ML estimates for possibly hypothetical materials (not calculations):

GaN covered by amorphous PrNdO3; ML-r2SCAN with hybrid band edges (remark: a learned potential made the glass; this method failed a lab check; 4f levels left out); conduction-edge offset (PrNdO3 relative to GaN): 1.39 eV
AlPZn4 in No. 12; ML-r²SCAN; E_f: -0.03 eV per atom
melt-quenched amorphous HfO2-Al2O3-ZrO2 (molar ratio 61.1:19.8:19.2); ML-r2SCAN+rVV10 (remark: a learned potential made the glass); density ρ: 7.16 g/cc
SrPtH3 in No. 15; ML-r²SCAN; ε_s: 13.4
Sc3AuSn3 in No. 12, neutral vacant Sn site (Va_Sn), Sn-rich conditions; ML-r²SCAN; ΔE_f: 1.38 eV
amorphous Sb59Ta41 oxynitride with 29% N; ML-HSE06 (remark: a learned potential made the glass); predicted electronic band gap taking tail states into account: 2.92 eV
CsPtTl4 in No. 51; ML-r²SCAN; compression modulus: 23.1 GPa
interface of ZnSeTe (68.75% Te) with Zn0.5625Mg0.4375Se0.8125Te0.1875 on a (001) InP substrate; ML-HSE06 + spin-orbit coupling (remark: this method failed a lab check); ΔE_c (Zn0.5625Mg0.4375Se0.8125Te0.1875 relative to ZnSe0.3125Te0.6875): -0.22 eV
amorphous Co59Al20Mo21; ML-r²SCAN (remark: a learned potential made the glass); formation energy: 0.04 eV per atom
RbCl2F7 in P-1; ML-HSE06; high-frequency relative permittivity: 2.27
zinc in nickel at 800 K; ML-r²SCAN; free energy of grain boundary segregation: -0.17 eV
Ti2CCl2 contact to ML ZrSe3; ML-r2SCAN+rVV10; unrelaxed work of adhesion: 0.29 J m-2
RbPtGa2 in P-3m1, (0001) surface; ML-r2SCAN+rVV10; specific surface energy: 0.27 J m-2
CuMo2AsPd7S10 in No. 10; ML-r²SCAN; plasma energy: 1.73 eV
hexagonal Nb2AlC(0001)/orthorhombic Sb2S3(100) interface; ML-r2SCAN+rVV10 (remark: this method failed a lab check); W_sep: 3.21 J m-2
amorphous Al2O3 with a crystalline Zr3Ti metal gate; ML-r²SCAN (remark: a learned potential made the glass; this method failed a lab check); WF_eff: 3.61 eV
VPt/β-Ga2O3(001) interface; ML-r²SCAN; specific interface energy γ_i: 0.59 J m-2
amorphous In23Te77; ML-r2SCAN with HSE06's shift (remark: a learned potential made the glass; this method failed a lab check); predicted Tauc-plot optical bandgap: 0.76 eV
interface of SiGe (56.25% Ge) with Hg0.25Zn0.1875Mg0.5625S on a (110) GaAs substrate; ML-HSE06 + spin-orbit coupling (remark: this method failed a lab check); ΔE_v (Si0.4375Ge0.5625 relative to Hg0.25Zn0.1875Mg0.5625S): 1.97 eV
Sb(0001)/LaScO3(010) interface; ML-r2SCAN+rVV10 with HSE06 band edges; Schottky barrier height for electrons: 2.94 eV
Ta(100) contact to ML PtS2; ML-r2SCAN+rVV10 with HSE06 band edges (remark: this method failed a lab check); Schottky barrier height for electrons: 2.07 eV
ordered Sr0.5Ca0.5SiN2 in No. 44; ML-HSE06; high-frequency relative permittivity: 4.40
melt-quenched amorphous Si0.57Al0.43O0.35N0.95; ML-r2SCAN with HSE06's shift (remark: a learned potential made the glass; this method failed a lab check); predicted Tauc-plot optical bandgap: 4.71 eV
cubic RbBr(100) deposited on monoclinic Ga2O3(100); ML-r2SCAN+rVV10 with HSE06 band edges; ΔE_v (RbBr relative to Ga2O3): 0.88 eV